README: all listed values are machine-learned estimates of what the stated method would give and should not be cited as calculations or measurements. Some random noise has been added.

Within the estimated HSE06 approximation, the pair stabilization energy (energy saved by combining two neutral defects into a neutral complex) for the nearest-neighbour pair of La at a site normally held by Si and an interstitial Nb atom in Si takes the value 2.5 eV.
Here the total complex binding energy (summed formation energies of the neutral constituents minus that of the neutral cluster) for the vacancy-dopant cluster As2MgV in silicon is given by estimated HSE06 as 5.9 eV.
Estimated HSE06 predicts the binding energy (energy released when two neutral defects form a neutral pair) for the 1NN complex of H occupying one Se site with the Pd_Mo substitutional defect in monolayer MoSe2 to be 1.6 eV.
Question: For Te on the Si sublattice at the interface of Cd on Si(001) (remark: an idealized interface), what is the segregation energy (dopant energy at the best interface site minus that inside the semiconductor) in estimated r2SCAN? Answer: -2.3 eV.
Our estimated r2SCAN estimate of the dopant segregation energy for WB (relaxed from COD 9008954) on Si(110) with a single F interstitial at the interface (remark: an idealized interface) is -2.3 eV.
Estimated r2SCAN+rVV10 relaxed work of separation for SrF2(110) (fluorite structure) covered first with 1/4 ML of Al and then with TiN(001) (remark: this method failed a lab check: a work of adhesion's change between two substrates): 0.5 J/m².
